Machine-learning estimates for materials that may not exist:

ML-r²SCAN+rVV10 run on P42/mnm MoO2(100) on P212121 BeO2H2(001) (remark: this method failed a lab check) finished: work of separation (WoS) = 1.4 J m⁻²
ML-r²SCAN+rVV10 run on film of BiTi₈O₇ (010) on barium trisulfide (101) (remark: this method failed a lab check) finished: work of separation (WoS) = 1.6 J m⁻²
ML-r²SCAN+rVV10 run on film of trinickel diselenide (101̄1) on hafnium diselenide (0001) (remark: this method failed a lab check) finished: work of separation (WoS) = 0.4 J m⁻²
ML-r²SCAN+rVV10 run on I4/mmm TiH2(101) on P21/c Ca3WO6(001) (remark: this method failed a lab check) finished: work of separation (WoS) = 1.3 J m⁻²
ML-r²SCAN+rVV10 run on film of ruthenium diboride (110) on CoPt (101) (remark: this method failed a lab check) finished: work of separation (WoS) = 4.0 J m⁻²
ML-r²SCAN+rVV10 run on film of sodium (110) on Co₂FeAl (100) (remark: this method failed a lab check) finished: work of separation (WoS) = 1.3 J m⁻²
ML-r²SCAN+rVV10 run on film of cubic tantalum nitride (100) on germanium (100), lattice match 3 (remark: this method failed a lab check) finished: work of separation (WoS) = 1.7 J m⁻²
ML-r²SCAN+rVV10 run on film of tin (110) on gadolinium vanadate (100) (remark: this method failed a lab check) finished: work of separation (WoS) = 0.5 J m⁻²
ML-r²SCAN+rVV10 run on film of CsCuO (110) on strontium titanate (100), lattice match 2 (remark: this method failed a lab check) finished: work of separation (WoS) = 0.5 J m⁻²
ML-r²SCAN+rVV10 run on film of zirconium disilicide (010) on trigonal praseodymium(III) oxide (011̄1) (remark: this method failed a lab check) finished: work of separation (WoS) = 1.6 J m⁻²
ML-r²SCAN+rVV10 run on film of tantalum diarsenide (201̄) on Ru₅Si₃ (010) (remark: this method failed a lab check) finished: work of separation (WoS) = 3.0 J m⁻²
ML-r²SCAN+rVV10 run on F-43m TmNiSb(110) on P3221 SiO2(10-11), fit 2 (remark: this method failed a lab check) finished: work of separation (WoS) = 2.3 J m⁻²